Surrogate-model predictions

With surrogate HSE06 hybrid DFT, we obtain for I on O's site next to La on Al's site in α-Al2O3 (R-3c) (remark: shallow levels aren't counted) a (4+/3+) charge transition level above the VBM of 0.19 eV.